# Predictions of a model fitted to DFT for real and hypothetical materials (not simulated directly)

We ran ML-r²SCAN+D3 on Ge–Sb–Se glass (12 at.% Ge, 8 at.% Sb and 80 at.% Se) (remark: a learned potential made the glass) and found that its predicted gap without tail states is 1.53 eV.